ML estimates for known or invented materials:

ML-r2SCAN+rVV10 run on Co₃NiS₄ (P4̄2m) finished: total density of states (TDOS) at EF = 0.42 per eV per atom